These calculated values have been blurred a little, so none is exact

| crystal | space group | case | method | remark | result |
|---|---|---|---|---|---|
| diamond | - | substitutional Ge on the C sublattice paired with Sn at a C site | approximate HSE06 | Ge_C–Sn_C(+2) may not be converged; Ge_C–Sn_C(+1) may not be converged | +2/+1 thermodynamic level (from VBM) -0.04 eV |
| wurtzite GaN | - | B in place of one Ga atom paired with C at a Ga site | approximate HSE06 | - | binding energy associated with B_Ga(0) + C_Ga(+2) → B_Ga–C_Ga(+2) 1.04 eV |
| bixbyite In2O3 | - | Mg on In's site next to Sn on In's site | approximate HSE06 | - | binding energy evaluated at the conduction band's bottom 0.4 eV |
| bixbyite Sc2O3 | - | nearest-neighbor pair of Zr in place of one Sc atom and a F_O substitution | approximate HSE06 | - | neutral binding energy 0.43 eV |
| polar orthorhombic HfO2 | Pca21 | Sr_Hf substitutional defect in the first coordination shell of the Ta_Hf substitutional defect | approximate HSE06 | some electrons of Sr_Hf–Ta_Hf(-6) may be the host's own; Sr_Hf–Ta_Hf(-6) may not be converged; Sr_Hf–Ta_Hf(-7) may not be converged; some electrons of Sr_Hf–Ta_Hf(-7) may be the host's own | E(-6/-7) − E_VBM 5.85 eV |
| alpha-quartz SiO2 | P3221 | nearest-neighbor pair of an extra, interstitial copper atom and tin substituting for silicon | approximate HSE06 | the host may rearrange around Sn_Si–Cu_i(-1); the host may rearrange around Cu_i(-1) | charge-conserving binding energy for Sn_Si(0) + Cu_i(-1) → Sn_Si–Cu_i(-1) 2.73 eV |
| Ga2O3 | C2/m | diffusing P interstitials with charge +3, β-phase | approximate HSE06 | - | energy barrier for diffusion (excluding formation) (along [0 1 0]) 2.13 eV |
| monoclinic ZrO2 | - | H at an interstitial site adjacent to Nb substituting for Zr | approximate HSE06 | - | transition level for +2/+1 relative to the VBM 3.72 eV |
| wurtzite AlN | - | V_N defect immediately neighbouring one Si atom in place of a host Al atom | approximate HSE06 | Si_Al–v_N(-4) may not be converged | thermodynamic -3/-4 level above the valence band 5.53 eV |
| 2H-MoS2 | P63/mmc | complex of the W-on-Mo substitution and an extra H atom between lattice sites at nearest-neighbour separation | approximate HSE06 | - | binding energy for E_F pinned at the valence band's top 0.01 eV |
| BN | - | Si interstitial in charge state 0, zinc-blende | approximate HSE06 | At the highest saddle the closed shell isn't the lowest electronic state | long-range migration barrier (in all three dimensions) 6.09 eV |
| bulk 2H-WSe2 | - | complex of the W monovacancy and Mo occupying one W site at nearest-neighbour separation | approximate HSE06 | - | transition level above valence band (-2/-3) 1.34 eV |
| zinc-blende GaAs | - | nearest-neighbour configuration of a vacant Ga site and O at a site normally held by As | approximate HSE06 | - | energy of the -1/-2 transition above the valence band top 0.54 eV |
| α-Al2O3 | - | Be on interstitial sites, q = +2 | approximate HSE06 | - | activation energy for migration (in all three dimensions) 1.92 eV |
| beta-Si3N4 | P63/m | Ti replacing a Si atom next to the Si vacancy | approximate HSE06 | Ti_Si–v_Si(0) can rearrange into a lower defect; the host may rearrange around Ti_Si–v_Si(0); Ti_Si–v_Si can rearrange into a lower defect; v_Si can rearrange into a lower defect | neutral complex dissociation energy 0.64 eV |
| LiTaO3 | R3c | C(i)(+4), rhombohedral | approximate r2SCAN | In r2SCAN a form with the displaced host atom further from the guest, or the host further rearranged, lies up to 0.2 eV below the lowest compact form | migration barrier (in all three dimensions) 1.64 eV |